Estimates for ideal, clean interfaces

Task: estimate the estimated r2SCAN+rVV10 result for Fm-3m ZrC(100) on P4/nmm LaOBr(001) (remark: this method failed a lab check: work of separation).
Answer: work of separation 0.35 J/m²

Task: estimate the estimated r2SCAN+rVV10 result for titanium aluminide (101) deposited on vanadium pentoxide (001) (remark: this method failed a lab check: a work of adhesion's change between two substrates).
Answer: work of separation 3.06 J/m²

Task: estimate the estimated r2SCAN+rVV10 result for a calcium fluoride (111)/silver indium oxide (01-12) junction.
Answer: work of separation 0.71 J/m²

Q: What does estimated r2SCAN+rVV10 give for a copper indium oxide (11-20)/AlGaN2(010) [wurtzite (10-10)] junction?
A: The work of separation is 1.44 J/m².